B<sub>9</sub>Co<sub>66</sub>P<sub>25</sub> glass
functional: ML-DFT (r2SCAN)
remark: a learned potential made the glass; the modulus is about 15% above a fully relaxed glass's
E-modulus: 176 GPa